Surrogate-model predictions

At the ML-r²SCAN+rVV10 level, tetragonal Co2B(110)/AlB2-type YSi2(10-10) shows a separation work of 4.46 J m⁻². At the ML-r²SCAN+rVV10 level, tetragonal TiAl(110)/hexagonal Co(0001) shows a separation work of 4.1 J m⁻². At the ML-r²SCAN+rVV10 level, β-Mo2N(001)/cubic ErSb(100) shows a separation work of 2.76 J m⁻². According to ML-r²SCAN+rVV10, orthorhombic ThSe2(001)/rhombohedral NaLuS2(0001) has a separation work of 0.27 J m⁻². At the ML-r²SCAN+rVV10 level, tetragonal BaZrN2(001)/orthorhombic GaO2H(100) shows a separation work of 0.66 J m⁻². According to ML-r²SCAN+rVV10, Re(0001) on B-ended MgB2(0001) (aluminium diboride structure) (remark: this method has passed no lab check, and failed one on pairs that react) has an ideal work of separation (W_sep) of 6.03 J m⁻². At the ML-r²SCAN+rVV10 level, bcc V(110)/cubic Na2Se(111) (remark: this method failed a lab check: work of separation) shows a separation work of 0.68 J m⁻². At the ML-r²SCAN+rVV10 level, Sr-terminated SrZrO3(101) (orthorhombic perovskite structure) with an Ir(111) overlayer (remark: this method failed a lab check: a work of adhesion's change between two substrates) shows an ideal work of separation (W_sep) of 1.08 J m⁻². According to ML-r²SCAN+rVV10, LaOCl(001) (matlockite structure) with a Re(0001) overlayer (remark: this method failed a lab check: a work of adhesion's change between two substrates) has an ideal work of separation (W_sep) of 0.62 J m⁻². At the ML-r²SCAN+rVV10 level, trigonal PtSe2(0001)/cubic LaTe(100) shows a separation work of 1.25 J m⁻². At the ML-r²SCAN+rVV10 level, cubic CoAl(110)/tetragonal W5Si3(110) shows a separation work of 4.18 J m⁻². At the ML-r²SCAN+rVV10 level, trigonal Ge2As2Te5(0001)/hexagonal Li3P(0001) shows a separation work of 0.61 J m⁻². At the ML-r²SCAN+rVV10 level, hcp Er(0001)/grossite CaAl4O7(100) (remark: this method failed a lab check: work of separation) shows a separation work of 1.74 J m⁻². According to ML-r²SCAN+rVV10, fcc Pt(111)/monoclinic Cu2SnS3(010) (remark: this method failed a lab check: work of separation) has a separation work of 2.21 J m⁻². According to ML-r²SCAN+rVV10, orthorhombic NaAlF4(010)/orthorhombic MgTi2O5(001) has a separation work of 0.77 J m⁻². At the ML-r²SCAN+rVV10 level, orthorhombic Y4C5(010)/hexagonal YGa2(0001) shows a separation work of 2.74 J m⁻².